Machine-learned estimates follow: all values approximate what the named method would give, and none is a calculation or measurement. Some random noise has been added.

When substitutional Te sitting between the Ti2AlC film and the Ge(001) surface (remark: an idealized interface) is treated with ML-r2SCAN, the interfacial segregation energy is about -2.4 eV.
With the ML-r2SCAN functional, the work of separation (relaxed separated slabs minus the joined interface, per unit area, with the impurity on its preferred side) for the Cu(111)/rock salt-type TiN(110) junction incorporating an amount of N equivalent to 0.17 ML (remark: not checked against measurements) works out to 2.1 J/m2.
If you need the pair stabilization energy (energy saved by combining two neutral defects into a neutral complex) for substitutional Ag on the W site with an empty W lattice site as its nearest neighbour in bulk 2H-WS2, ML-HSE06 gives about 0.34 eV.
Question: For one Zn atom in place of a host Ge atom at the plane of contact between Sn and Ge(111) (remark: an idealized interface), what is the interface segregation energy (referenced to the dopant inside the semiconductor, negative if the best interface site attracts it) in ML-r2SCAN? Answer: about -0.21 eV.
System: a complex of a single Bi atom replacing B and one In atom in place of a host B atom at nearest-neighbour separation in cubic BN (remark: all defects neutral); functional: ML-HSE06; defect-pair binding energy: 0.2 eV.
Modelling the NbNi3/Si(111) heterointerface hosting Zn on a host lattice site (remark: an idealized interface) with ML-r2SCAN, one finds that the interfacial dopant segregation energy is about -1.7 eV.
Note that the ML-HSE06 binding energy (separated minus paired, all defects neutral) for the nearest-neighbour pair of an extra Sc atom between lattice sites and substitutional Se on the P site in GaP is -0.09 eV.
For reference, the ML-HSE06 pairwise binding energy for the P-on-Si substitution next to an extra Nb atom between lattice sites in SiGe, ordered as zinc blende (the real alloy is random) (remark: all defects neutral) is about 0.4 eV.
